Surrogate-model predictions

{"formula": "cubic Mo(110) deposited on cubic Li2Te(111)", "xc": "surrogate r2SCAN+rVV10", "remark": "this method failed a lab check: work of separation", "ideal work of separation (W_sep) [J/m²]": 1}
{"formula": "Pnma TiB(210) on P42/mnm MoO2(100)", "xc": "surrogate r2SCAN+rVV10", "ideal work of separation (W_sep) [J/m²]": 3.2}